Predictions of a model fitted to DFT for possibly hypothetical materials (not calculations):

We ran ML-r2SCAN+rVV10 with HSE06 band edges on a GaSe(0001) (P6$_3$/mmc)/SrTa$_4$O$_{11}$(11-20) (P6$_3$22) heterostructure and found that its VBM of GaSe relative to SrTa$_4$O$_{11}$ is 2.10 eV.
We ran ML-r2SCAN+rVV10 with HSE06 band edges on an InSe(0001) (R3m)/Si$_2$N$_2$O(010) (Cmc2$_1$) heterostructure, lattice match 2 and found that its VBM of InSe relative to Si$_2$N$_2$O is 1.30 eV.
When Ibam SiS2(010) on P21/m ZrS3(001) is calculated with ML-r2SCAN+rVV10 with HSE06 band edges, the VBM of SiS$_2$ relative to ZrS$_3$ is -0.21 eV.
We ran ML-r2SCAN+rVV10 with HSE06 band edges on a CuPN$_2$(100) (I-42d)/RbHoS$_2$(10-14) (R-3m) heterostructure (remark: 4f levels left out) and found that its VBM of CuPN$_2$ relative to RbHoS$_2$ is 0.28 eV.
We ran ML-r2SCAN+rVV10 with HSE06 band edges on an AgScO$_2$(0001) (R-3m)/K$_3$P(0001) (P6$_3$/mmc) heterostructure and found that its VBM of AgScO$_2$ relative to K$_3$P is -1.28 eV.
We ran ML-r2SCAN+rVV10 with HSE06 band edges on Pnma Sb2Se3(101) on Pm-3m PbTiO3(100), fit 3 and found that its VBM of Sb$_2$Se$_3$ relative to PbTiO$_3$ is 0.58 eV.
When a TiO$_2$(100) (P4$_2$/mnm)/GeAsSe(001) (Pnna) heterostructure is calculated with ML-r2SCAN+rVV10 with HSE06 band edges, the VBM of TiO$_2$ relative to GeAsSe is -2.00 eV.
When a SrTe(100) (Fm-3m)/AlInAs$_2$(100) (P-4m2) [zincblende (110)] heterostructure is calculated with ML-r2SCAN+rVV10 with HSE06 band edges, the VBM of SrTe relative to AlInAs$_2$ is -0.26 eV.
We ran ML-r2SCAN+rVV10 with HSE06 band edges on Cmcm InI(010) on R-3m MgB9N(10-11) and found that its VBM of InI relative to MgB$_9$N is 0.39 eV.
When a Sb$_2$Se$_3$(100) (Pnma)/BiInO$_3$(100) (Pna2$_1$) heterostructure is calculated with ML-r2SCAN+rVV10 with HSE06 band edges, the VBM of Sb$_2$Se$_3$ relative to BiInO$_3$ is 1.43 eV.
We ran ML-r2SCAN+rVV10 with HSE06 band edges on a Ba$_3$As$_{14}$(001) (P2$_1$/c)/GaGeTe(0001) (R-3m) heterostructure and found that its VBM of Ba$_3$As$_{14}$ relative to GaGeTe is -0.91 eV.
When a CdS(110) (F-43m)/CdSe(110) (F-43m) heterostructure is calculated with ML-r2SCAN+rVV10 with HSE06 band edges, the VBM of CdS relative to CdSe is -0.43 eV.
We ran ML-r2SCAN+rVV10 with HSE06 band edges on a Ba$_2$Bi$_2$O$_5$(100) (P2$_1$/c)/GaS(0001) (P6$_3$/mmc) heterostructure and found that its VBM of Ba$_2$Bi$_2$O$_5$ relative to GaS is 0.41 eV.
When a Li$_3$NbO$_4$(100) (I-43m)/La$_2$O$_2$Se(0001) (P-3m1) heterostructure, lattice match 2 is calculated with ML-r2SCAN+rVV10 with HSE06 band edges, the VBM of Li$_3$NbO$_4$ relative to La$_2$O$_2$Se is -2.29 eV.
We ran ML-r2SCAN+rVV10 with HSE06 band edges on a PbSb$_2$O$_6$(11-20) (P-31m)/Nb$_2$O$_5$(100) (C2/c) heterostructure and found that its VBM of PbSb$_2$O$_6$ relative to Nb$_2$O$_5$ is 0.83 eV.
When a SrN$_2$O$_6$(110) (Pa-3)/InN(10-10) (P6$_3$mc) heterostructure is calculated with ML-r2SCAN+rVV10 with HSE06 band edges, the VBM of SrN$_2$O$_6$ relative to InN is -3.34 eV.
When a Ca$_2$Ge(001) (Pnma)/ZrO$_2$(100) (P4$_2$/nmc) heterostructure is calculated with ML-r2SCAN+rVV10 with HSE06 band edges, the VBM of Ca$_2$Ge relative to ZrO$_2$ is 4.72 eV.
We ran ML-r2SCAN+rVV10 with HSE06 band edges on a HfZrO$_4$(101) (P-1) [baddeleyite (-101)]/YCuS$_2$(001) (Pnma) heterostructure and found that its VBM of HfZrO$_4$ relative to YCuS$_2$ is -2.09 eV.
When a CdF$_2$(110) (Fm-3m)/Mg$_3$NF$_3$(100) (Pm-3m) heterostructure is calculated with ML-r2SCAN+rVV10 with HSE06 band edges, the VBM of CdF$_2$ relative to Mg$_3$NF$_3$ is -2.99 eV.
When a MgS(100) (Fm-3m)/MoSe$_2$(0001) (P6$_3$/mmc) heterostructure, lattice match 2 is calculated with ML-r2SCAN+rVV10 with HSE06 band edges, the VBM of MgS relative to MoSe$_2$ is -0.62 eV.
We ran ML-r2SCAN+rVV10 with HSE06 band edges on a CaSnO$_3$(001) (Pnma)/MoS$_2$(0001) (R3m) heterostructure and found that its VBM of CaSnO$_3$ relative to MoS$_2$ is -1.93 eV.
We ran ML-r2SCAN+rVV10 with HSE06 band edges on a Sr$_2$Sn(001) (Pnma)/La$_2$TiO$_5$(001) (Pnma) heterostructure and found that its VBM of Sr$_2$Sn relative to La$_2$TiO$_5$ is 4.33 eV.
When P63/mmc BN(0001) on P-4m2 HgCdTe2(100) [zincblende (110)] is calculated with ML-r2SCAN+rVV10 with HSE06 band edges, the VBM of BN relative to HgCdTe$_2$ is -1.62 eV.
When a LiF(100) (Fm-3m)/Mg$_2$NF(001) (I4$_1$/amd) heterostructure, lattice match 2 is calculated with ML-r2SCAN+rVV10 with HSE06 band edges, the VBM of LiF relative to Mg$_2$NF is -5.01 eV.
We ran ML-r2SCAN+rVV10 with HSE06 band edges on a GaAs(110) (F-43m)/Na$_3$OCl(100) (Pm-3m) heterostructure and found that its VBM of GaAs relative to Na$_3$OCl is 1.78 eV.
We ran ML-r2SCAN+rVV10 with HSE06 band edges on Fd-3m MgAl2O4(100) on 6H SiC(0001)A, fit 2 and found that its VBM of MgAl$_2$O$_4$ relative to SiC is -3.07 eV.
When a HgF$_2$(111) (Fm-3m)/MoTe$_2$(0001) (P6$_3$/mmc) heterostructure is calculated with ML-r2SCAN+rVV10 with HSE06 band edges, the VBM of HgF$_2$ relative to MoTe$_2$ is -2.26 eV.
We ran ML-r2SCAN+rVV10 with HSE06 band edges on a Bi$_2$TeO$_6$(010) (Cmce)/La$_2$SiO$_5$(100) (P2$_1$/c) heterostructure and found that its VBM of Bi$_2$TeO$_6$ relative to La$_2$SiO$_5$ is 0.30 eV.
When a SrCuAs(0001) (P6$_3$/mmc)/SrF$_2$(111) (Fm-3m) heterostructure is calculated with ML-r2SCAN+rVV10 with HSE06 band edges, the VBM of SrCuAs relative to SrF$_2$ is 7.04 eV.
We ran ML-r2SCAN+rVV10 with HSE06 band edges on a C(100) (Fd-3m)/SiC$_2$N$_4$(110) (Pn-3m) heterostructure and found that its VBM of C relative to SiC$_2$N$_4$ is 0.72 eV.
When a TlSbTe$_2$(10-14) (R-3m)/LaSF(101) (P4/nmm) heterostructure, lattice match 2 is calculated with ML-r2SCAN+rVV10 with HSE06 band edges, the VBM of TlSbTe$_2$ relative to LaSF is 2.00 eV.
We ran ML-r2SCAN+rVV10 with HSE06 band edges on I4/m CsAgO(110) on F-43m GaAs(110) and found that its VBM of CsAgO relative to GaAs is 0.18 eV.